Rough figures, taken from calculations and perturbed at random.

Next is C on N's site next to a vacancy of O in Si2N2O (Cmc21) (remark: at or just beyond a band edge in HSE06), where approximate PBE0 puts the (2-/3-) level relative to the valence band maximum at 7.5 eV.
For F_S–Cl_S in 2H-MoS2 (No. 194), the (1+/0) level's depth below the conduction band minimum expected from approximate hybrid DFT (HSE06) is 0.66 eV.
For interstitial B (B_i) diffusion in α-quartz GeO2 (3+ charge state) (remark: r2SCAN's barrier changed by +0.32 eV from the smaller supercell to the larger, so it may not be converged in the cell's size), the upper-bound estimate of the three-dimensional migration energy barrier expected from approximate DFT (r2SCAN) is about 0.97 eV.
For the valence band lineup (Hg0.125Zn0.875Se0.5625Te0.4375 measured from ZnSe0.5Te0.5) of the interface of Hg0.125Zn0.875Se0.5625Te0.4375 with ZnSe1−xTex (x = 0.5) grown on InP(001), approximate HSE06 + SOC yields about -0.05 eV.
For a film of Ti8C5(0001) on Tm(0001), we find the approximate r2SCAN+rVV10 work of separation (WoS) to be about 3.45 J m-2.
Entry for Nb_Ti–Ga_Ti in rutile (TiO2) (remark: sensitive to the host's soft mode): approximate hybrid DFT (HSE06) pairing energy (neutral defects, positive = bound) = 3.09 eV.
